ML estimates (not first-principles results):

Calculations on the (112) surface of SnMgPbCaTe4 [Pmmm, orthorhombic] with ML-r2SCAN+rVV10 yield a surface energy γ of 0.41 J/m2.